Predictions of a model fitted to DFT for possibly hypothetical materials:

## TiRh<sub>2</sub>Al<sub>3</sub> [P4/mmm], Ti vacancy hopping, path: the easiest
ML-r²SCAN on a learned potential's paths results
diffusion energy barrier: 1.73 eV

## β-AlGaO<sub>3</sub>/β-In<sub>0.5</sub>Al<sub>1.5</sub>O<sub>3</sub> grown on β-In<sub>0.25</sub>Ga<sub>1.75</sub>O<sub>3</sub>(001)
an ML model of a dielectric-dependent hybrid with spin–orbit coupling results
remark: this method failed a lab check
VBM of β-AlGaO<sub>3</sub> relative to β-Al<sub>1.5</sub>In<sub>0.5</sub>O<sub>3</sub>: 0.21 eV